Approximate values from a learned model for possibly hypothetical materials (not simulated directly)

Task: estimate the ML-HSE06 result for the (131) surface of Cd8Ga7AlP8S8 (P1) (from the bulk band edges).
Answer: ionization potential 6.05 eV

Task: estimate the ML-r²SCAN result for tantalum niobium silicide (TaNbSi) (Pnma, no. 62).
Answer: predicted band gap 0.00 eV

Q: What does ML-r2SCAN+rVV10 give for a Rh(111)/Sr3As2O8(0001) [R-3m] stack (remark: this method failed a lab check)?
A: The work of separation is 0.69 J/m².

Task: estimate the ML-r2SCAN with HSE06 band edges result for the Ni2In3/GaP(100) interface (remark: this method failed a lab check).
Answer: electron barrier 1.30 eV

Task: estimate the ML-r²SCAN result for intermetallic La2YAu2 (P4/mbm, no. 127).
Answer: bulk modulus 63 GPa

Task: estimate the ML-DD-RSH-CAM result for a vacant S site (Va_S) in sodium indium iridium sulfide (Na4InIr3S8) (R-3m, no. 166) (remark: further charges may be stable).
Answer: transition level above valence band (+1/0) 0.70 eV

Task: estimate the ML-optB86b-vdW result for magnesium indium sulfide (Mg3In2S6) (P-3m1, no. 164).
Answer: predicted band gap 1.07 eV

Task: estimate the ML-r²SCAN result for scandium titanium boride (Sc3Ti4B2) (C2/m, no. 12).
Answer: plasma frequency 1.76 eV

Q: What does ML-r2SCAN+rVV10 give for H2IS2Y (P41, no. 76) (remark: without LO-TO splitting)?
A: The highest zone-center phonon frequency is 2691 cm⁻¹.

Task: estimate the ML-r²SCAN result for intermetallic Ba21Zn30Fe14Ni (P-6m2, no. 187).
Answer: bulk modulus 32.5 GPa

Q: What does ML-r²SCAN give for intermetallic TiMn8Rh5(110) surface (Cmmm, no. 65)?
A: The surface energy is 2.08 J/m².

Q: What does ML-r²SCAN give for LiTiAl6 (Fm-3m)?
A: The formation energy is -0.24 eV per atom.

Q: What does ML-r²SCAN give for beryllium silicide (Be3Si2) (P-3, no. 147)?
A: The formation energy is 0.21 eV per atom.

Task: estimate the ML-r²SCAN result for AlCrRhRu14V3 (R3m, no. 160).
Answer: plasma frequency 3.80 eV

Task: estimate the ML-r2SCAN+rVV10 result for Pt(111) on Al-ended V2AlC(0001) (211 MAX structure) (remark: this method failed a lab check).
Answer: work of separation 4.81 J/m²

Q: What does ML-r²SCAN give for a pair of Fe_As and As_Fe antisite defects in chromium iron nickel arsenide (CrFe6Ni15As7) (P1, no. 1) (charge: 0)?
A: The energy to exchange two nearby atoms is 0.72 eV.

Q: What does ML-r²SCAN give for C2GeHf3 (P63/mmc, no. 194)?
A: The shear modulus is 131 GPa.

Q: What does ML-r2SCAN+rVV10 give for cesium indium arsenide (Cs3InAs2) (Ibam, no. 72)?
A: The hole mass is 1.34 m_e.

Q: What does ML-HSE06 give for amorphous Si71Sc20Y9 oxide (remark: a learned potential made the glass)?
A: The predicted gap with tail states is 5.77 eV.

Q: What does ML-r2SCAN+rVV10 with HSE06 band edges give for a vacant Te site (Va_Te) in InNaSTe (Cc, no. 9) (remark: further charges may be stable)?
A: The transition level above valence band (0/-1) is 2.00 eV.

Task: estimate the ML-r2SCAN+rVV10 with HSE06 band edges result for the SrTiO3(110)/MoO3(100) interface, coincidence cell 2.
Answer: valence offset (film less substrate) 2.20 eV

Q: What does ML-r²SCAN give for neodymium iron boride (Nd3Fe11B4) (P6/mmm, no. 191)?
A: The plasma frequency is 2.51 eV.

Task: estimate the ML-r²SCAN result for lithium titanium nitride (Li11Ti24N36) (Pmmm, no. 47).
Answer: shear modulus 153 GPa

Task: estimate the ML-HSE06 + SOC result for the HgMgSe (43.75% Hg)/AlAsSb (75% Sb) heterojunction, coherently strained to (001)-oriented InAs0.125P0.875 (remark: this method failed a lab check).
Answer: hole barrier from the first layer into the second -1.21 eV

Q: What does ML-r2SCAN+rVV10 give for Br5ClNa6 (Pnma, no. 62)?
A: The predicted band gap is 5.04 eV.

Task: estimate the ML-HSE06 result for lithium aluminum selenide (LiAl3Se3) (R-3, no. 148).
Answer: predicted band gap 1.96 eV

Q: What does ML-r2SCAN+U give for nickel tantalum oxide (NiTaO4) (P-1, no. 2)?
A: The predicted band gap is 0.64 eV.

Task: estimate the ML-r²SCAN result for an IrBe electrode on a-Al2O3 (remark: a learned potential made the glass).
Answer: unrelaxed work of separation 2.52 J/m²

Q: What does ML-r²SCAN give for Mg2SnTeSO2 (Cc) (at 300 K)?
A: The isotopically pure lattice thermal conductivity is 5.3 W/(m K).

Task: estimate the ML-r²SCAN result for amorphous SrAlSiOx (Sr:Al:Si = 39:32:29) (remark: a learned potential made the glass).
Answer: formation energy -3.18 eV/atom

Q: What does ML-r²SCAN give for yttrium chromium nitride (YCr2N2) (Fddd, no. 70)?
A: The plasma frequency is 1.70 eV.

Q: What does ML-r²SCAN give for K2Mg(As3)4 (C2/m) (remark: without LO-TO splitting)?
A: The highest zone-center phonon frequency is 290 cm⁻¹.